Neural-network predictions (not calculations)

formula, space group, theory, birefringence at 589 nm
lanthanum chromium borate (LaCr3(BO3)4), Cc, ML-r²SCAN+U shifted to the HSE06 gap, 0.065
LiO6PrSe2, Pca21, ML-r²SCAN+rVV10 shifted to the HSE06 gap, 0.062